Estimated by a model fitted to DFT

We ran ML-estimated r²SCAN+rVV10 on TaNi2 (001) on a BaS3 (001) substrate (remark: this method failed a lab check: work of separation) and found that its work per unit area to separate the interface into two free surfaces is 3.06 J/m2.
When TaS3 (10-1) on a ZrTe (11-20) substrate is calculated with ML-estimated r²SCAN+rVV10, the work per unit area to separate the interface into two free surfaces is 0.71 J/m2.
When TaSi2 (10-11) on a Ta2N (10-10) substrate is calculated with ML-estimated r²SCAN+rVV10, the work per unit area to separate the interface into two free surfaces is 3.73 J/m2.
We ran ML-estimated r²SCAN+rVV10 on SbI3 (10-11) on a La2Sn2O7 (100) substrate and found that its work per unit area to separate the interface into two free surfaces is 0.64 J/m2.
We ran ML-estimated r²SCAN+rVV10 on InS (010) on a cubic ZnS (110) substrate and found that its work per unit area to separate the interface into two free surfaces is 0.89 J/m2.
When NbTe4 (100) on a RuAl (100) substrate is calculated with ML-estimated r²SCAN+rVV10, the work per unit area to separate the interface into two free surfaces is 3.14 J/m2.
We ran ML-estimated r²SCAN+rVV10 on NiSi2 (110) on a Ru (10-10) substrate and found that its work per unit area to separate the interface into two free surfaces is 4.23 J/m2.
We ran ML-estimated r²SCAN+rVV10 on ThNi2 (10-10) on a LiO (10-10) substrate (remark: this method failed a lab check: work of separation) and found that its work per unit area to separate the interface into two free surfaces is 3.65 J/m2.
We ran ML-estimated r²SCAN+rVV10 on VRh3 (110) on a Ti2O (01-11) substrate and found that its work per unit area to separate the interface into two free surfaces is 4.24 J/m2.
We ran ML-estimated r²SCAN+rVV10 on SrAg5 (10-10) on a Mg2PN3 (100) substrate (remark: this method failed a lab check: work of separation) and found that its work per unit area to separate the interface into two free surfaces is 1.21 J/m2.
We ran ML-estimated r²SCAN+rVV10 on ZrRu (110) on a VP (10-10) substrate and found that its work per unit area to separate the interface into two free surfaces is 3.5 J/m2.
We ran ML-estimated r²SCAN+rVV10 on ScTe (10-13) on a Ge (111) substrate (remark: this method failed a lab check: work of separation) and found that its work per unit area to separate the interface into two free surfaces is 1.93 J/m2.
When Zn (0001) in contact with MoSi2 (101) is calculated with ML-estimated r²SCAN+rVV10 (remark: this method has passed no lab check, and failed one on pairs that react), the reversible work per unit area to separate the interface into two free surfaces is 1.91 J/m2.
When P-31m SrSb2O6(11-20) on Fm-3m ZrO2(111) is calculated with ML-estimated r²SCAN+rVV10, the work per unit area to separate the interface into two free surfaces is 1.92 J/m2.
When Ni (111) on a Gd2BiO2 (101) substrate is calculated with ML-estimated r²SCAN+rVV10, the work per unit area to separate the interface into two free surfaces is 1.89 J/m2.
We ran ML-estimated r²SCAN+rVV10 on Co2FeAl (100) on a Th2N2Te (102) substrate (remark: this method failed a lab check: work of separation) and found that its work per unit area to separate the interface into two free surfaces is 1.64 J/m2.
We ran ML-estimated r²SCAN+rVV10 on Fm-3m LaTe(100) on P63/mmc Ru(10-10) and found that its work per unit area to separate the interface into two free surfaces is 2.61 J/m2.
When CoAl(110) on TiO2(101) (anatase structure) is calculated with ML-estimated r²SCAN+rVV10 (remark: this method failed a lab check: a work of adhesion's change between two substrates), the reversible work per unit area to separate the interface into two free surfaces is 1.11 J/m2.
When Immm V3B4(001) on P63/mmc Mo2GaC(10-12) is calculated with ML-estimated r²SCAN+rVV10, the work per unit area to separate the interface into two free surfaces is 5.07 J/m2.
We ran ML-estimated r²SCAN+rVV10 on Cmcm ScSi(001) on Fd-3m LaPt2(111) and found that its work per unit area to separate the interface into two free surfaces is 2.66 J/m2.
We ran ML-estimated r²SCAN+rVV10 on Cmcm AgCuS(010) on P-4m2 InGaAs2(100) [zincblende (110)] and found that its work per unit area to separate the interface into two free surfaces is 0.71 J/m2.
We ran ML-estimated r²SCAN+rVV10 on Ir2P (111) on a Ca2SiO4 (100) substrate (remark: this method failed a lab check: work of separation) and found that its work per unit area to separate the interface into two free surfaces is 0.83 J/m2.
We ran ML-estimated r²SCAN+rVV10 on I41/a CaMoO4(001) on Pnma NaMgF3(010) and found that its work per unit area to separate the interface into two free surfaces is 1.26 J/m2.
When CuAu (110) on a Mo3Ge (111) substrate is calculated with ML-estimated r²SCAN+rVV10, the work per unit area to separate the interface into two free surfaces is 3.46 J/m2.